Estimates for ideal, clean interfaces

Compound & Theory & Remark & Work per unit area to separate the interface into two free surfaces [J m⁻²] \\
\hline
C11b TaNi$_2$ (001)/hexagonal WB$_2$ (0001) interface & ML-predicted r2SCAN+rVV10 & - & 5.3 \\
CsCl-type HoRh (100)/cubic K$_2$SnCl$_6$ (110) interface & ML-predicted r2SCAN+rVV10 & this method failed a lab check: work of separation & 2 \\
B2 SmRh (111)/trigonal Li$_2$CeP$_2$ (0001) interface & ML-predicted r2SCAN+rVV10 & this method failed a lab check: work of separation & 1.8 \\
R-3m Bi(0001) on Pm-3m AuZn(100) & ML-predicted r2SCAN+rVV10 & - & 1 \\